Machine-learning estimates, not calculations

estimated HSE06 run on HfZrO4 [Pc], complex of silver substituting for zirconium and carbon replacing a zirconium atom, an ordered alloy finished: association energy for Ag_Zr(-1) + C_Zr(+1) → Ag_Zr–C_Zr(0) = 1.29 eV
surrogate HSE06 run on β-Si3N4, As substituting for Si paired with Ti replacing a Si atom (remark: shallow levels aren't counted) finished: distance of the 0/-1 level below the conduction band = 1.98 eV
surrogate HSE06 run on wurtzite AlN [P63mc], Cl_N-Cl_i complex (remark: shallow levels aren't counted) finished: energy of the +1/-1 transition above the valence band top = 5.25 eV
ML-estimated HSE06 run on HfO2 [Pca21], first-neighbour pair formed by substitutional Si on the Hf site and Lu substituting for Hf finished: neutral-state association energy = 0.79 eV
surrogate HSE06 run on fluorite CaF2, Sb in interstitial configuration carrying total charge -1 finished: hopping barrier for long-range diffusion = 0.78 eV
ML-estimated HSE06 run on BN [F-43m], nearest-neighbor pair of a boron vacancy and a lanthanum atom occupying a boron site finished: binding energy of the pair in charge state -1 = 2.94 eV
ML-HSE06 run on 3C-SiC [F-43m], nearest-neighbor pair of interstitial K and interstitial H (remark: shallow levels aren't counted) finished: ε(+2/0) above the valence band maximum = 1.27 eV
estimated HSE06 run on rutile GeO2, F on the O site next to a Be_i interstitial finished: binding energy of the neutral pair = 0.19 eV
ML-HSE06 run on ZnSe [F-43m], Ga_int [-1], zinc-blende finished: migration enthalpy = 0.88 eV
surrogate r2SCAN run on Al2O3, substitutional Br on the O sublattice diffusing with a O vacancy, q = +1, corundum finished: migration enthalpy = 4.72 eV
surrogate HSE06 run on crystalline InGaZnO4, with Ga and Zn ordered in rows, I substituting for O in the first coordination shell of one Li atom in place of a host Zn atom finished: binding energy (positive if they attract) (I_O(+1) + Li_Zn(0) → I_O–Li_Zn(+1)) = 1.31 eV
ML-estimated HSE06 run on wurtzite GaN [P63mc], one Be atom in an interstitial position with the Te-on-N substitution as its nearest neighbour (remark: shallow levels aren't counted) finished: +3/+1 transition level relative to the CBM (downward) = 0.38 eV
surrogate HSE06 run on Si2N2O [Cmc21], single Cl interstitial next to the Sb_Si substitutional defect finished: Fermi-level-dependent binding energy at mid-gap = 1.78 eV
ML-estimated HSE06 run on monoclinic ZrO2, single Li interstitial immediately neighbouring Na at an interstitial site finished: complex binding energy, Li_i(-1) + Na_i(+1) → Li_i–Na_i(0) = 0.58 eV
surrogate HSE06 run on Si, 0 state of vacancy-assisted Ru on Si sites (with V_Si), diamond-cubic finished: hopping barrier for long-range diffusion = 1.77 eV
ML-estimated HSE06 run on monoclinic Ga2O3, complex of Co at an interstitial site and a single Ca atom replacing Ga at nearest-neighbour separation finished: stabilization energy of the pair in Ca_Ga(-1) + Co_i(+1) → Ca_Ga–Co_i(0) = 0.59 eV
ML-predicted HSE06 run on SiGe, ordered as zinc blende (the real alloy is random), interstitial Be next to interstitial O finished: binding energy (positive if they attract) (between neutral defects) = 0.57 eV
estimated HSE06 run on diamond-cubic Ge, 1NN complex of substitutional Sn on the Ge site with C at an interstitial site (remark: shallow levels aren't counted) finished: position of the 0/-1 level above the VBM = 0.72 eV
surrogate r2SCAN run on rock-salt TiN, K_Ti bound to a nearest-neighbour Ti vacancy finished: migration enthalpy = 3.84 eV
ML-estimated HSE06 run on hexagonal La2O3, nearest-neighbor pair of a Zn atom occupying a La site and Sb replacing a La atom finished: binding energy (positive if they attract) (Sb_La(0) + Zn_La(-1) → Sb_La–Zn_La(-1)) = 0.4 eV
ML-estimated HSE run on cuprite cuprous oxide, pair made of calcium at the copper position and interstitial vanadium finished: E_bind for Ca_Cu^{+} + vanadium_i^{2+} → (Ca_Cu-vanadium_i)^{3+} (energy released on pairing) = -0.77 eV
ML-estimated HSE06 run on ZB GaAs, interstitial Li next to interstitial Mn finished: binding energy associated with Li_i(+1) + Mn_i(0) → Li_i–Mn_i(+1) = 0.18 eV
ML-predicted HSE06 run on rutile SnO2, Cl on O's site next to Si on Sn's site finished: binding energy (positive if they attract) (Fermi level at the valence band's top) = 0.34 eV
ML-HSE06 run on 2H-MoS2, nearest-neighbour pair of the Ca_Mo substitutional defect and the La-on-Mo substitution finished: energy released by the reaction Ca_Mo(-1) + La_Mo(-1) → Ca_Mo–La_Mo(-2) = 0.29 eV